Estimates for ideal, clean interfaces

1. SrTl(110) on top of orthorhombic BaTiO$_{3}$(010): ML-r2SCAN+rVV10 (remark: this method failed a lab check: work of separation) work of separation 1.68 J/m²
2. Nb(110) on top of NbO(100): ML-r2SCAN+rVV10 work of separation 4.01 J/m²
3. Ni$_{3}$S$_{2}$(10-11) on top of Pb(100): ML-r2SCAN+rVV10 work of separation 1.05 J/m²
4. WN(10-10) on top of WP$_{2}$(111): ML-r2SCAN+rVV10 work of separation 1.68 J/m²
5. P-3m1 HfTe2(0001) on Pm-3m YZn(100): ML-r2SCAN+rVV10 work of separation 1.63 J/m²
6. LiGa(100) on top of Al(100): ML-r2SCAN+rVV10 work of separation 1.49 J/m²
7. Cu(100) on top of HfO$_{2}$(001) [Pbca]: ML-r2SCAN+rVV10 (remark: this method failed a lab check: work of separation) work of separation 1.31 J/m²
8. Ir$_{3}$Ge$_{7}$(110) on top of Al(110): ML-r2SCAN+rVV10 work of separation 2.3 J/m²
9. RuO$_{2}$(101) on top of Ir(111): ML-r2SCAN+rVV10 work of separation 2.41 J/m²
10. Cu$_{3}$Al(001) on top of Pt(111): ML-r2SCAN+rVV10 work of separation 4.12 J/m²
11. Cu$_{3}$Au(100) on top of InGaP$_{2}$(001) [zincblende (100)]: ML-r2SCAN+rVV10 (remark: this method failed a lab check: work of separation) work of separation 2.1 J/m²
12. Sr$_{4}$As$_{2}$O(001) on top of Y$_{2}$Ti$_{2}$O$_{7}$(100): ML-r2SCAN+rVV10 work of separation 1.68 J/m²
13. Ag(001) on Zr-ended orthorhombic perovskite-type SrZrO$_{3}$(010): ML-r2SCAN+rVV10 (remark: this method failed a lab check: a work of adhesion's change between two substrates) work of separation 0.93 J/m²
14. Ti$_{4}$O$_{5}$(101) on top of YOF(0001): ML-r2SCAN+rVV10 (remark: this method failed a lab check: work of separation) work of separation 1.33 J/m²
15. V$_{5}$Si$_{3}$(110) on top of RuB$_{2}$(110): ML-r2SCAN+rVV10 work of separation 4.88 J/m²
16. TbHg(111) on top of OsAs$_{2}$(101): ML-r2SCAN+rVV10 (remark: this method failed a lab check: work of separation) work of separation 2.85 J/m²
17. Co$_{2}$B(110) on top of Mo$_{3}$Ga(100): ML-r2SCAN+rVV10 work of separation 5.16 J/m²
18. NbP(101) on top of AlInAs$_{2}$(100) [zincblende (110)]: ML-r2SCAN+rVV10 (remark: this method failed a lab check: work of separation) work of separation 2.05 J/m²
19. Ir(001) on MoSi-ended A15-type Mo$_{3}$Si(001): ML-r2SCAN+rVV10 (remark: this method has passed no lab check, and failed one on pairs that react) work of separation 5.35 J/m²
20. Pm-3m NbIr3(110) on I41/a BaMoO4(001): ML-r2SCAN+rVV10 (remark: this method failed a lab check: work of separation) work of separation 1.32 J/m²
21. TbHg(100) on top of ScGe(111): ML-r2SCAN+rVV10 work of separation 2.2 J/m²
22. P21/c Ca3WO6(10-1) on Pm-3m ScF3(110): ML-r2SCAN+rVV10 work of separation 1.94 J/m²
23. YOF(0001) on top of RbTmO$_{2}$(0001): ML-r2SCAN+rVV10 work of separation 0.18 J/m²
24. P4/mbm Nb3B2(100) on I-42d CdSnP2(101): ML-r2SCAN+rVV10 (remark: this method failed a lab check: work of separation) work of separation 2.93 J/m²